Machine-learning estimates for possibly hypothetical materials.

C12H18MnO14S2 (space group P-1) by ML-r²SCAN+U and HSE06 => ε(0) 4.9
AgNiScF6 (space group P-31c) by ML-r²SCAN+U and HSE06 => ε(0) 6.2